# Machine-learning estimates for known or invented materials (not first-principles results)

At the ML-HSE06 level, non-crystalline germanium-arsenic-selenium-sulfur (11 at.% Ge, 24 at.% As, 37 at.% Se and 28 at.% S) (remark: a learned potential made the glass) shows a predicted electronic gap not counting tail states of 2.5 eV.

At the ML-r2SCAN+rVV10 with HSE06 band edges level, a HfTe2 contact to ML MoSi2N4 (remark: this method failed a lab check) shows a Schottky barrier to the conduction band of 1.2 eV.

At the ML-r2SCAN level, a neutral As monovacancy in MgZr4As5 (I4/m, no. 87) (under arsenic-rich conditions) shows an energy of formation of 3.4 eV.

At the ML-r2SCAN+rVV10 level, Mg(0001) on SnO2(101) (rutile structure) (remark: this method failed a lab check) shows an interfacial work of separation of 3.3 J/m².